{"compound": "P4/mmm PdHg(101) on R-3m NaYS2(0001)", "method": "ML-r2SCAN+rVV10 with HSE06 band edges", "remark": "this method failed a lab check", "electron Schottky barrier [eV]": 2.4}
{"compound": "BaPd(010) [Cmcm]/BeSe(100) [F-43m] Schottky contact", "method": "ML-r2SCAN+rVV10 with HSE06 band edges", "remark": "this method failed a lab check", "electron Schottky barrier [eV]": 1.2}
{"compound": "ZrTe(10-10) [P-6m2]/HfSe2(0001) [P-3m1] Schottky contact", "method": "ML-r2SCAN+rVV10 with HSE06 band edges", "remark": "this method failed a lab check", "electron Schottky barrier [eV]": 0.3}
{"compound": "Sm(0001) [P63/mmc]/GaN(11-20) [P63mc] Schottky contact", "method": "ML-r2SCAN+rVV10 with HSE06 band edges", "remark": "this method failed a lab check; 4f levels left out", "electron Schottky barrier [eV]": 1.1}